These calculated values have been blurred a little, so none is exact

crystal, symmetry, case, theory, remark, result
beta-Ga2O3, #12, H at an interstitial site neighboring a Ga vacancy, approximate hybrid DFT (HSE06), v_Ga–H_i(+2) can rearrange into a lower defect; the host may rearrange around v_Ga–H_i(+2); the host may rearrange around v_Ga–H_i(+1); v_Ga–H_i can rearrange into a lower defect, transition level ε(2+/+) measured from the VBM 1 eV
4H-SiC, P63mc, N on C's site next to S on C's site, approximate hybrid DFT (HSE06), -, transition level ε(+/0) measured from the VBM 3.38 eV
HfZrO4, Pc, "Mg on Hf's site next to a vacancy of O, an ordered alloy", approximate hybrid DFT (HSE06), -, transition level ε(0/-) measured from the VBM 4.65 eV
α-quartz O2Si, -, Mg replacing Si neighboring Ga replacing Si, approximate hybrid DFT (HSE06), Ga_Si–Mg_Si(-3) may not be converged, transition level ε(2-/3-) measured from the VBM 4.98 eV